Estimates for ideal, clean interfaces

crystal	theory	remark	work of separation [J/m²]
I4/mcm W₅Si₃(100) with a P6₃/mmc Tb(0001) overlayer	surrogate r²SCAN+rVV10	-	3.59
Pnma Sb₂S₃(100) with a Cmc2₁ Bi₂GeO₅(100) overlayer	surrogate r²SCAN+rVV10	-	0.31
Fm-3m Ca(111) on Immm Rb2PtS2(011)	surrogate r²SCAN+rVV10	this method failed a lab check: work of separation	0.6
Pnma ThSe₂(101) with a Fm-3m VN(100) overlayer	surrogate r²SCAN+rVV10	this method failed a lab check: work of separation	0.51
P3₂21 SiO₂(10-11) with an I4/mmm Ca₄Sb₂O(001) overlayer	surrogate r²SCAN+rVV10	-	1.67
Fm-3m HfN(100) on C2/m Ni3Sn4(20-1)	surrogate r²SCAN+rVV10	-	1.99
P-3m1 HfSe₂(0001) with a F-43m YNiBi(100) overlayer	surrogate r²SCAN+rVV10	-	0.94
P3m1 CuScS₂(11-20) with a F-43m BAs(111)B overlayer	surrogate r²SCAN+rVV10	-	1.37
Fm-3m Ni(100) on Fd-3m PrMg2(110)	surrogate r²SCAN+rVV10	-	3.4
P6₃/mmc Dy(0001) with a Cmcm SrSn(001) overlayer	surrogate r²SCAN+rVV10	-	1.48
Fm-3m SrS(100) with an Im-3m Li(111) overlayer	surrogate r²SCAN+rVV10	this method failed a lab check: work of separation	0.65
Fm-3m Rh(110) on R32 Ni3S2(10-11)	surrogate r²SCAN+rVV10	-	2.97
interface between Re(0001) and BaO(110)	surrogate r²SCAN+rVV10	this method failed a lab check: a work of adhesion's change between two substrates	1.36
I4/mmm Ca₂ZnN₂(001) with a P4/nmm PrSF(001) overlayer	surrogate r²SCAN+rVV10	-	0.68
I4/mmm Gd2BiO2(101) on I4/mmm MoSi2(101)	surrogate r²SCAN+rVV10	-	1.71
P4/mmm K₂PdCl₄(111) with a P4/mmm NbRu(101) overlayer	surrogate r²SCAN+rVV10	this method failed a lab check: work of separation	1.96
Im-3m V(110) with a Pm-3m PrHg(111) overlayer	surrogate r²SCAN+rVV10	-	2.63
Im-3m Mo(110) with a Fm-3m HgPo(100) overlayer	surrogate r²SCAN+rVV10	-	2.75
P63/mmc Ru(10-10) on P42/nmc ZrO2(100)	surrogate r²SCAN+rVV10	this method failed a lab check: work of separation	1.82
I41md NbP(101) on Cccm SrGa2Te4(010)	surrogate r²SCAN+rVV10	this method failed a lab check: work of separation	0.89
interface between CuAu(101) and Li₃PO₄(010)	surrogate r²SCAN+rVV10	this method failed a lab check: a work of adhesion's change between two substrates	0.59
I4/mmm Mn₃Ga(001) with a Pnma TiSi(001) overlayer	surrogate r²SCAN+rVV10	-	3.15
P-62m Pd₂Si(10-10) with a Pm-3m NbRh₃(110) overlayer	surrogate r²SCAN+rVV10	-	3.91
I4/m Ga₂Te₅(101) with a Fd-3m SrPd₂(110) overlayer	surrogate r²SCAN+rVV10	this method failed a lab check: work of separation	1.96